Surrogate-model predictions

Task: estimate the ML-r2SCAN+rVV10 result for P4/mbm Ta3B2(100) grown on Pnnm RuSb2(110) (remark: this method failed a lab check: work of separation).
Answer: W_sep 3.3 J/m²

Task: estimate the ML-r2SCAN+rVV10 result for P63/mmc Ti3Al(0001) grown on Pm-3m VTc(111).
Answer: W_sep 4.8 J/m²

Task: estimate the ML-r2SCAN+rVV10 result for C2/m NbTe2(20-1) grown on P-3m1 PtSe2(0001).
Answer: W_sep 0.4 J/m²

Q: What does ML-r2SCAN+rVV10 give for Cr(110) deposited on Ca-terminated CaSnO3(010) (remark: this method failed a lab check: a work of adhesion's change between two substrates)?
A: The W_sep is 1.5 J/m².

Q: What does ML-r2SCAN+rVV10 give for Cmmm BiTi8O7(010) grown on Pna21 ZnCl2(100) (remark: this method failed a lab check: work of separation)?
A: The W_sep is 0.9 J/m².

Q: What does ML-r2SCAN+rVV10 give for I4/mmm WSi2(110) on Pnma InSbS3(001) (remark: this method failed a lab check: work of separation)?
A: The W_sep is 1 J/m².

Q: What does ML-r2SCAN+rVV10 give for Fm-3m LaS(100) grown on P4/mmm CuAu(110)?
A: The W_sep is 1.9 J/m².

Task: estimate the ML-r2SCAN+rVV10 result for Pm-3m Cu3Au(110) grown on Pnma HfSi(110).
Answer: W_sep 3.2 J/m²

Task: estimate the ML-r2SCAN+rVV10 result for R-3m RbErS2(0001) grown on R-3m La2GeI2(0001).
Answer: W_sep 0.2 J/m²

Q: What does ML-r2SCAN+rVV10 give for C2 Ni5Ge3(100) grown on Fm-3m TbAs(100)?
A: The W_sep is 2.1 J/m².

Q: What does ML-r2SCAN+rVV10 give for P42/mnm IrO2(101) grown on C2/c Ba2ZnO3(001) (remark: this method failed a lab check: work of separation)?
A: The W_sep is 1.6 J/m².

Q: What does ML-r2SCAN+rVV10 give for I4/mcm Ir3Si(101) grown on P4/mmm TiAl(001)?
A: The W_sep is 5.9 J/m².

Task: estimate the ML-r2SCAN+rVV10 result for C2/m Pt3Si(11-1) on P-3m1 BaMg2Bi2(0001) (remark: this method failed a lab check: work of separation).
Answer: W_sep 2 J/m²

Task: estimate the ML-r2SCAN+rVV10 result for Pnma MgB4(101) grown on P63/mmc Na3As(0001).
Answer: W_sep 1.1 J/m²

Task: estimate the ML-r2SCAN+rVV10 result for I-42d CuInS2(101) grown on Fm-3m CrN(100).
Answer: W_sep 1.1 J/m²

Q: What does ML-r2SCAN+rVV10 give for I4/mmm TaNi2(112) grown on I41/amd HfSiO4(110) (remark: this method failed a lab check: work of separation)?
A: The W_sep is 1.3 J/m².